Surrogate-model predictions

Formula & Theory & Remark & Interface separation energy [J/m2] \\
\hline
Fd-3m LiZn(111) on P21 HfZrO4(001) [ferroelectric hafnia (100)] & ML-r2SCAN+rVV10 & this method failed a lab check: work of separation & 1.24 \\